Predictions of a model fitted to DFT for possibly hypothetical materials (not first-principles results).

an ML model of the study of adsorption in HSE06+D4 (starting from r2SCAN's structures) predicts that the (10-14) surface of ScGaCO [R-3m, no. 166] has an OH adsorption energy (HSE06+D4) of -0.59 eV.
ML-RPBE predicts that the (111) surface of Mn3O4 [Pbcm] has a DFT-RPBE adsorption energy E_ads of H of -0.65 eV.